Values estimated by a neural network for real and hypothetical materials

ML-HSE06+SOC predicts that the Ge/AlP0.25Sb0.75 heterojunction, strained to GaP0.125Sb0.875 (110) (remark: this method failed a lab check) has an electron barrier from the first layer into the second of 1.0 eV.

ML-DFT-r2SCAN gives Y2In2Ge3 (10-1) in C2/m a work function of 4.0 eV.

ML-DFT-r2SCAN predicts that PbBi2O4 in C2/m (at 300 K) has an isotopically pure lattice thermal conductivity of 2.1 W/(m K).

ML-DFT-r2SCAN predicts that AlSb3 (10-10) in P6_3mc has a surface energy of 0.3 J/m2.